Estimated by a model fitted to DFT

Compound, Theory, Remark, Work of separation [J m-2]
tetragonal RuO2(100)/cubic LaTe(100), surrogate r2SCAN+rVV10, -, 2.91
rhombohedral Bi2Te2Se(0001)/hexagonal MoS2(0001), surrogate r2SCAN+rVV10, -, 0.26
hexagonal MoC(10-11)/hexagonal CdSe(0001)B, surrogate r2SCAN+rVV10, this method failed a lab check: work of separation, 1.99
cubic SrZrO3(110)/tetragonal Bi2O2Se(103), surrogate r2SCAN+rVV10, -, 1.43